Estimates, from a fitted model

For each compound: ML-estimated Debye θ [kelvin]; ML-estimated modulus of rigidity [GPa]; ML-estimated thermal conductivity λ [W/mK]; ML-estimated atomic volume [Å³]
V$_{0.37}$Ti$_{0.63}$Se$_2$, 215 19.9 2.2 21
MgSb$_2$Se$_2$, 232 22.7 1.2 26
MgSn, 224 16.3 61 24
Ni$_{0.9}$Al$_{0.1}$B$_2$, 748 119 40 7.9
Mn$_{14}$Al$_2$Si, 451 75 5.3 12.6
Pb0.4Sn0.4In0.2Te0.9Zr0.1, 162 16.9 0.45 32
Co$_{41}$Fe$_8$, 439 78 100 11.3
EuSnGe (space group Pnma), 213 28.7 9 26
Gd$_3$Ag$_4$Si$_4$, 313 57 10 19.3
SmSiRh, 254 33.4 12 19.3
Ga$_2$P, 341 40.2 8 20
SrAs$_2$Ir$_2$, 200 30.8 10 19.8
Yb$_6$GeSb$_2$, 189 27.6 1.0 29
NaCdP, 287 25.8 2.4 22
YbSi$_3$Pt, 327 57 16 17.3
intermetallic NdFe2Zn3 (space group P6/mmm), 299 40.4 11 16.7
Pd$_{0.29}$P$_7$Ni$_{13.71}$, 355 46.3 15 11.2
NbFeTiMoTb, 284 45.2 9 18.0
Cr$_2$Pd$_6$Ni, 312 65 24 14.1
BaMgSc$_2$, 232 17.4 10 31
Y2MnCu2, 258 29.9 6.0 20
Fe$_2$Hg (space group Fd$\bar{3}$m), 253 43.8 18 14.7
Ba2Si2Sb2OF2 (space group I4/mmm), 217 23.4 1.7 24
Ca2Mn2NiAs2O2, 285 43.3 3.0 15.8
SrPt$_4$Si$_{12}$ (space group Im$\bar{3}$), 294 31.0 12 16.5
YRu$_2$, 263 43.0 14 17.7
TbH$_2$N$_2$, 373 37.2 9 10.4
Ca$_{17}$O$_{15}$, 637 76 27 14.2
YbBiIr, 174 38.0 4.7 22
Ta$_{1.78}$Hf$_{3.22}$Si$_3$, 371 113 25 17.1
Al$_{0.95}$Si$_{0.05}$Ru, 496 109 61 13.3
Sc3O2F5, 543 62 6.0 11.7